These calculated values have been blurred a little, so none is exact.

In the case of C on Si's site next to interstitial O in β-Si3N4 (P63/m) (remark: C_Si–O_i(0) can rearrange into a lower defect; C_Si–O_i can rearrange into a lower defect), the association energy (neutral pair from neutral constituents, positive means attraction) from approximate HSE06 is 1.06 eV.
For reference, the approximate HSE06 association energy (neutral pair from neutral constituents, positive means attraction) for an oxygen divacancy (Va_O–Va_O) in anatase (TiO2) is 0.32 eV.
The value we adopt for the approximate HSE06 association energy (neutral pair from neutral constituents, positive means attraction) of La incorporated on the Ca sublattice complexed with a vacant Ca site (La_Ca–Va_Ca) in cubic CaF2 (remark: the host may rearrange around v_Ca(0)) is 7.80 eV.
For the association energy (neutral pair from neutral constituents, positive means attraction) of C incorporated on the O sublattice complexed with Hf incorporated on the Al sublattice (C_O–Hf_Al) in α-Al2O3 (R-3c, rhombohedral), approximate HSE06 yields about 4.1 eV.
Result for As on Ga's site next to As on Ga's site in zinc-blende GaAs (F-43m) (remark: the host may rearrange around As_Ga–As_Ga(0)), approximate HSE06 level, association energy (neutral pair from neutral constituents, positive means attraction): 0.1 eV.
